| compound | functional | remark | electron barrier from the first layer into the second [eV] |
|---|---|---|---|
| GaSb/Al0.3125In0.6875As heterojunction, (001) orientation, at the in-plane lattice constant of InP | ML-HSE06 + SOC | this method failed a lab check | -0.62 |
| Ga0.9375In0.0625As/Si0.28125Ge0.59375Sn0.125 heterojunction, (110) orientation, at the in-plane lattice constant of Si0.5Ge0.5 | ML-HSE06 + SOC | this method failed a lab check | -0.22 |
| GaAs/Ga0.75In0.25P heterojunction, (001) orientation, at the in-plane lattice constant of Al0.75Ga0.25P | ML-HSE06 + SOC | this method failed a lab check | 0.04 |
| Ge0.53125Si0.46875/Sn0.125Ge0.875 heterojunction, (001) orientation, at the in-plane lattice constant of Si | ML-HSE06 + SOC | this method failed a lab check | 0.06 |
| In0.0625Al0.9375Sb/In0.9375Al0.0625P on GaSb(001) | ML-HSE06 + SOC | this method failed a lab check | -0.89 |
| AlN/In0.125Al0.25Ga0.625N heterojunction, (0001) orientation, at the in-plane lattice constant of AlN | ML-HSE06 + SOC | this method failed a lab check | -1.55 |
| Ga0.75In0.25P/Al0.25In0.75P heterojunction, (001) orientation, at the in-plane lattice constant of GaAs | ML-HSE06 + SOC | this method failed a lab check | -0.04 |
| Ge/Al0.625Ga0.375P0.75Sb0.25 on GaAs(001) | ML-HSE06 + SOC | this method failed a lab check | -0.05 |
| GaSb/InP0.8125As0.1875 heterojunction, (110) orientation, at the in-plane lattice constant of GaSb | ML-HSE06 + SOC | this method failed a lab check | -0.72 |
| Hg0.3125Cd0.3125Mg0.375Se/GaAs0.1875Sb0.8125 on Al0.125Ga0.875Sb(001) | ML-HSE06 + SOC | this method failed a lab check | 0.36 |
| In0.4375Al0.3125Ga0.25Sb/Ga0.625Al0.375Sb heterojunction, (110) orientation, at the in-plane lattice constant of GaSb | ML-HSE06 + SOC | this method failed a lab check | 0.12 |
| AlAs/In0.5Al0.5As on GaAs0.75P0.25(001) | ML-HSE06 + SOC | this method failed a lab check | 0.02 |
| Al0.875Ga0.125As0.625P0.375/Si0.34375Ge0.65625 on GaP0.5625Sb0.4375(001) | ML-HSE06 + SOC | this method failed a lab check | -0.04 |
| In0.9375Al0.0625As0.875Sb0.125/Mg0.6875Hg0.3125Se heterojunction, (001) orientation, at the in-plane lattice constant of InP | ML-HSE06 + SOC | this method failed a lab check | 0.33 |
| In0.25Al0.3125Ga0.4375As0.6875Sb0.3125/Al0.0625In0.9375As heterojunction, (001) orientation, at the in-plane lattice constant of InAs | ML-HSE06 + SOC | this method failed a lab check | -0.51 |
| GaAs/In0.0625Al0.6875Ga0.25Sb on InP(001) | ML-HSE06 + SOC | this method failed a lab check | 0.64 |
| GaSb0.6875As0.3125/In0.6875Ga0.3125As0.75Sb0.25 heterojunction, (001) orientation, at the in-plane lattice constant of In0.625Al0.375As | ML-HSE06 + SOC | this method failed a lab check | -0.56 |
| GaSb0.4375As0.5625/Ga0.6875Al0.3125As heterojunction, (001) orientation, at the in-plane lattice constant of In0.125Ga0.875P | ML-HSE06 + SOC | this method failed a lab check | 0.17 |
| In0.3125Ga0.6875As0.75Sb0.25/Al0.625Ga0.375As0.5Sb0.5 heterojunction, (001) orientation, at the in-plane lattice constant of InAs | ML-HSE06 + SOC | this method failed a lab check | 0.90 |
| Ga0.9375In0.0625N/GaN heterojunction, (0001) orientation, at the in-plane lattice constant of In0.0625Al0.9375N | ML-HSE06 + SOC | this method failed a lab check | 0.20 |
| AlSb/In0.375Al0.625P0.125Sb0.875 heterojunction, (001) orientation, at the in-plane lattice constant of In0.75Al0.25As | ML-HSE06 + SOC | this method failed a lab check | 0.01 |
| Ga0.375In0.625P/Al0.875In0.125As heterojunction, (110) orientation, at the in-plane lattice constant of InAs | ML-HSE06 + SOC | this method failed a lab check | 0.59 |
| In0.1875Ga0.8125As/Ge0.96875Sn0.03125 on Si0.5625Sn0.4375(110) | ML-HSE06 + SOC | this method failed a lab check | -0.04 |
| In0.25Al0.75As0.375P0.625/Ga0.1875Al0.8125As heterojunction, (001) orientation, at the in-plane lattice constant of GaAs | ML-HSE06 + SOC | this method failed a lab check | 0.16 |